These calculated values have been blurred a little, so none is exact

compound & symmetry & system & functional & remark & result \\
\hline
β-Ga2O3 & - & Ge atom occupying a Ga site next to a Si_Ga substitution & approximate HSE06 & - & binding energy in the neutral charge state -0.98 eV \\
α-Al2O3 & - & single Ge atom replacing Al directly beside the V_Al defect & approximate HSE06 & Ge_Al–v_Al can rearrange into a lower defect; v_Al can rearrange into a lower defect & binding energy (positive if they attract) (Ge_Al(+1) + v_Al(-1) → Ge_Al–v_Al(0)) 1.07 eV \\
HfO2 & Pca21 & single Sc atom replacing Hf paired with a single Ti atom replacing Hf at nearest-neighbour distance & approximate HSE06 & - & binding energy (attraction positive) for Sc_Hf(-1) + Ti_Hf(-1) → Sc_Hf–Ti_Hf(-2) -0.11 eV \\
4H-SiC & - & complex of interstitial oxygen and interstitial oxygen & approximate HSE06 & O_i–O_i(+2) can rearrange into a lower defect & binding energy (attraction positive) for O_i(+1) + O_i(+1) → O_i–O_i(+2) 1.68 eV \\